Values estimated by a neural network for real and hypothetical materials (not first-principles results):

BiB₃O₆ (C2) | ML-DD-r²SCANH with spin-orbit coupling | predicted band gap 6.44 eV
ZnInAlO4 (P2/m) | ML-HSE06 | predicted band gap 3.59 eV
Cs₃RbAu₄ (Pm-3m) | ML-HSE06 | predicted band gap 1.29 eV
K10Mg2Mn5Ag3P10 (P4/mmm) | ML-HSE06 | predicted band gap 0.03 eV
BeAlCrO₄ (Pnma) | ML-HSE06 | predicted band gap 5.28 eV
Be3Al3N5 (R-3m) | ML-HSE06 | predicted band gap 3.63 eV
CaZnP (Pmma) | ML-HSE06 | predicted band gap 0.00 eV
SrNi₃S₃ (P6₃/m) | ML-HSE06 | predicted band gap 0.00 eV
Tl₂O₃ (Pnma) | ML-HSE06 | predicted band gap 0.18 eV
K₄YGeSb₂ (C2/m) | ML-HSE06 | predicted band gap 0.86 eV
Sr₃VO₅ (P42₁2) | ML-HSE06 | predicted band gap 2.75 eV
SiNOF₅ (P1) | ML-G0W0 with spin-orbit coupling | predicted band gap 7.83 eV
CsPdUS3 (Cmcm) | ML-HSE06 | predicted band gap 1.01 eV
In₇S₄ (C2/m) | ML-HSE06 | predicted band gap 0.00 eV
YbTaAu (Pnma) | ML-HSE06 | predicted band gap 0.00 eV
Sr₂ScInSe₅ (Cmc2₁) | ML-HSE06 | predicted band gap 2.24 eV